# Surrogate-model predictions for possibly hypothetical materials (not calculations)

Calculations on Ho5Ir3 in P6_3/mcm, No. 193 with ML-r2SCAN meta-GGA yield a Drude plasma frequency of 2.30 eV.